Properties predicted by machine learning for known or invented materials

We ran ML-r²SCAN+U on MoTa$_2$O$_5$C in Pc and found that its volume is 11.5 Å³/atom.

We ran ML-r2SCAN on V$_2$CrNi$_6$ in I4/mmm and found that its bulk over shear modulus is 2.17.

When BaYPt$_3$ in Cmcm is calculated with ML-r2SCAN, the rms Fermi velocity is 4.79 ×10⁵ m/s.

We ran ML-r2SCAN on ScMnB$_3$C in Pbam and found that its cohesive energy is 6.18 eV/atom.